Predictions of a model fitted to DFT

CaSi8Se16 (P-3m1) by ML-r2SCAN+rVV10 => second-order elastic constant C<sub>12</sub> 19 GPa
Ba<sub>6</sub>O<sub>18</sub>RuV<sub>3</sub>Y<sub>2</sub> (No. 74) by ML-r2SCAN => second-order elastic constant C<sub>12</sub> 78 GPa
Ge<sub>5</sub>ReZr<sub>4</sub> (No. 1) by ML-r2SCAN => second-order elastic constant C<sub>12</sub> 94 GPa
MnS<sub>6</sub>Sc<sub>5</sub> (No. 12) by ML-r2SCAN => second-order elastic constant C<sub>12</sub> 52 GPa
Au<sub>2</sub>CaO<sub>6</sub> (No. 136) by ML-r2SCAN => second-order elastic constant C<sub>12</sub> 133 GPa
Sr2CuAg (P21/m) by ML-r2SCAN => second-order elastic constant C<sub>12</sub> 23 GPa
AlInO<sub>8</sub>Y<sub>2</sub> (No. 164) by ML-r2SCAN+U => second-order elastic constant C<sub>12</sub> 130 GPa
Fe2Cu2Si (Cmcm) by ML-r2SCAN => second-order elastic constant C<sub>12</sub> 140 GPa
AgInLa<sub>2</sub> (No. 38) by ML-r2SCAN => second-order elastic constant C<sub>12</sub> 44 GPa
Al<sub>3</sub>Cr<sub>2</sub>Zn (No. 63) by ML-r2SCAN => second-order elastic constant C<sub>12</sub> 47 GPa
CuIn<sub>3</sub>Mg<sub>3</sub> (No. 12) by ML-r2SCAN => second-order elastic constant C<sub>12</sub> 37 GPa
Al<sub>3</sub>Pt<sub>3</sub>Si<sub>8</sub> (No. 71) by ML-r2SCAN => second-order elastic constant C<sub>12</sub> 100 GPa
K<sub>2</sub>P<sub>2</sub>Pd (No. 63) by ML-r2SCAN+rVV10 => second-order elastic constant C<sub>12</sub> 17 GPa
AlFe<sub>2</sub>GaS<sub>6</sub> (No. 2) by ML-r2SCAN+U => second-order elastic constant C<sub>12</sub> 20 GPa
MgY<sub>4</sub>Zn<sub>5</sub> (No. 123) by ML-r2SCAN => second-order elastic constant C<sub>12</sub> 47 GPa
Fe<sub>2</sub>Pd<sub>5</sub> (No. 15) by ML-r2SCAN => second-order elastic constant C<sub>12</sub> 150 GPa
K<sub>4</sub>Mo<sub>2</sub>O<sub>9</sub>Rb<sub>2</sub> (No. 15) by ML-r2SCAN => second-order elastic constant C<sub>12</sub> 18 GPa
CuIr<sub>2</sub>Rh<sub>5</sub> (No. 139) by ML-r2SCAN => second-order elastic constant C<sub>12</sub> 199 GPa
Sr2Pd4SiAs3 (P-4m2) by ML-r2SCAN => second-order elastic constant C<sub>12</sub> 61 GPa
AsBRhSc (No. 129) by ML-r2SCAN => second-order elastic constant C<sub>12</sub> 130 GPa
In<sub>11</sub>PdRh<sub>6</sub>Y (No. 187) by ML-r2SCAN => second-order elastic constant C<sub>12</sub> 92 GPa
AsP<sub>2</sub>SbZr<sub>4</sub> (No. 187) by ML-r2SCAN => second-order elastic constant C<sub>12</sub> 78 GPa
SrNbScGe2 (I-4m2) by ML-r2SCAN => second-order elastic constant C<sub>12</sub> 56 GPa
CaSnTiWY<sub>2</sub> (No. 8) by ML-r2SCAN => second-order elastic constant C<sub>12</sub> 42 GPa